Task: estimate the ML-r²SCAN result for CaAg2Sn2 (space group C2/m).
Answer: elastic modulus c44 23 GPa

Task: estimate the ML-r²SCAN result for trigonal Al2Ni4Ti3 (space group P-3m1).
Answer: elastic modulus c44 42 GPa

Task: estimate the ML-r²SCAN result for CaCo4As2Ge4 (space group I-42m).
Answer: elastic modulus c44 71 GPa

Task: estimate the ML-r2SCAN+rVV10 result for monoclinic VPmS4 (space group C2/m).
Answer: elastic modulus c44 16 GPa

Task: estimate the ML-r2SCAN+rVV10 result for tetragonal MoLa5Se4 (space group I4/m).
Answer: elastic modulus c44 23 GPa

Task: estimate the ML-r²SCAN result for MgNi4MoPt2 (space group P4/mmm).
Answer: elastic modulus c44 128 GPa

Task: estimate the ML-r²SCAN result for B2Co3Ge (space group Cmmm).
Answer: elastic modulus c44 102 GPa

Task: estimate the ML-r2SCAN+rVV10 result for monoclinic indium trinitrate (space group P2_1/c).
Answer: elastic modulus c44 11 GPa

Task: estimate the ML-r²SCAN result for Pr3NiGa10 (space group Pmmm).
Answer: elastic modulus c44 59 GPa

Q: What does ML-r²SCAN give for La6Zr9Cu25 (space group R-3m)?
A: The elastic modulus c44 is 30 GPa.

Task: estimate the ML-r²SCAN result for CaIrV2 (space group Pnma).
Answer: elastic modulus c44 48 GPa

Task: estimate the ML-r²SCAN result for orthorhombic Rh7Pd2Ta12Mg (space group I222).
Answer: elastic modulus c44 76 GPa